Compound & Space group & System & Method & Remark & Result \\
\hline
Co$_{2}$Si/CdZnTe$_{2}$(001) metal-semiconductor junction & - & - & ML-r2SCAN & - & interface energy 1.60 J/m² \\
thoreaulite (SnTa$_{2}$O$_{6}$) & - & at 300 kelvin & ML-r2SCAN & - & isotopically pure lattice thermal conductivity 3.4 W/(m K) \\
amorphous Hf$_{0.7}$Al$_{0.3}$O$_{1.368}$N$_{0.321}$ & - & - & ML-r2SCAN+rVV10 & a learned potential made the glass & Young's modulus 161 GPa \\
ErZnGa(10$\bar{1}$1) surface & P6$_{3}$mc & - & ML-RPBE & - & adsorption energy of C by RPBE 2.35 eV \\
CoSO$_{3}$ & P2 & at 300 kelvin & ML-r2SCAN+U & - & isotopically pure lattice thermal conductivity 2.68 W/(m K) \\
LiAgV$_{2}$Te$_{3}$ & P6$_{3}$mc & vacant Te site (Va$_{\mathrm{Te}}$) & ML-DD-RSH-CAM & further charges may be stable & transition level above valence band (+1/0) 0.59 eV \\
hexagonal NbSi$_{2}$(0001) on a hexagonal WS$_{2}$(0001) substrate & - & - & ML-r2SCAN+rVV10 & this method failed a lab check & work of separation 0.74 J/m² \\
CuHgGeRuRh & R3 & - & ML-r2SCAN & - & bulk modulus 156 GPa \\
V$_{6}$AuSn & Pmm2 & - & ML-r2SCAN & - & plasma frequency 1.59 eV \\
Si$_{4}$Co & Cmc2$_{1}$ & - & ML-r2SCAN & - & shear modulus 84 GPa \\
Cs$_{3}$BeH$_{5}$ & I4/mcm & Be self-interstitial (Be$_{\mathrm{i}}$) & ML-r2SCAN with HSE06 band edges & further charges may be stable & transition level above valence band (0/-1) 3.58 eV \\
YMgAuZn & F$\bar{4}$3m & - & ML-r2SCAN & - & bulk modulus 79 GPa \\